ML molybdenum disulfide supported on gallium(010) by ML-r2SCAN+rVV10 -> unrelaxed work of separation 0.53 J/m²
AlGa3Zr3(20-1) slab in C2/m by ML-r2SCAN -> surface energy 1.61 J/m²
LaNbIr2Al in I-4m2, (103) surface by ML-r2SCAN -> surface energy 1.61 J/m²
AlCu3Mn2(11-20) slab in R-3m by ML-r2SCAN -> surface energy 1.86 J/m²